ML-r2SCAN with HSE06 band edges predicts that a ZrIr3/diamond(110) Schottky contact (remark: this method failed a lab check) has an electron barrier of 4.29 eV.